Estimates, from a fitted model

For each compound: ML-estimated bandgap [electron-volts]; ML-estimated heat of formation [eV/atom]
BaS0.99Se0.01: 3.79 -2.40
CsBS2 [I-42d]: 3.94 -1.03
SrS4.8O1.2 [No. 221]: 2.77 -0.97
Bi4LiO12W3: 2.81 -1.75
Ge1.84Si0.16Se3: 1.96 -0.35
SrSmGaSe3: 1.83 -1.73
Ba4Br2Ge3O9: 4.58 -2.59
Ag3CdS8Tl3Zn4: 1.99 -0.56
Al0.01Zn0.9Sb0.1Te0.99: 1.70 -0.52
Mg0.26Mn0.74Cr2O4: 2.81 -2.42
CsLiNi3Se4: 0.85 -0.71
IOTa: 1.29 -1.67
BiLiSSe: 0.48 -0.76
CuIn0.41Ga0.59Se2: 1.32 -0.55
Mg7Zn3SiSb8: 0.87 -0.32
La0.06Y0.94IO: 4.51 -3.02
Ag3B10CO19Rh: 2.80 -2.09
Cu2ZnSn0.57Ge0.43Se4: 1.11 -0.47
Sn4SeBr6: 2.47 -0.76
Ba2SmGaS5 [Cmc21]: 3.00 -2.04
In0.9Ga0.1As: 0.48 -0.30
Bi2Se1.61Te1.39: 0.24 -0.23
BaAl2S4: 5.01 -1.81
CeH2LiNaO7V2: 2.11 -2.47